Task: estimate the ML-r²SCAN result for Sc2Zn6Sn3 (space group P-62m).
Answer: solar absorptance αs (opaque) 37.9 %

Task: estimate the ML-r²SCAN result for Ti6Ni5Ru intermetallic (space group C2/m).
Answer: solar absorptance αs (opaque) 43.6 %

Q: What does ML-r²SCAN give for HfF4Fe5 (space group P4/mmm)?
A: The solar absorptance αs (opaque) is 55.2 %.

Task: estimate the ML-r²SCAN result for Zr5Nb3V5Cr4Ru4 (space group P2/m).
Answer: solar absorptance αs (opaque) 37.8 %

Task: estimate the ML-r²SCAN result for SrMn6Al4Cu3 intermetallic (space group P4/mmm).
Answer: solar absorptance αs (opaque) 42.0 %

Q: What does ML-r²SCAN give for Nb8Au intermetallic (space group I4/mmm)?
A: The solar absorptance αs (opaque) is 31.5 %.

Q: What does ML-r²SCAN give for the calcium copper nickel telluride CaCuNiTe3 (space group Pm)?
A: The solar absorptance αs (opaque) is 55.3 %.

Task: estimate the ML-r2SCAN+rVV10 result for Sn6As2TeS3 (space group R-3m).
Answer: solar absorptance αs (opaque) 41.8 %

Q: What does ML-r²SCAN give for Y3AgZn intermetallic (space group Cmcm)?
A: The solar absorptance αs (opaque) is 44.6 %.

Q: What does ML-r²SCAN give for Al2WPt (space group P4/mmm)?
A: The solar absorptance αs (opaque) is 43.5 %.

Q: What does ML-r²SCAN give for VPdPt intermetallic (space group Cmcm)?
A: The solar absorptance αs (opaque) is 36.8 %.

Q: What does ML-r²SCAN give for GaInSn intermetallic (space group F-43m)?
A: The solar absorptance αs (opaque) is 12.8 %.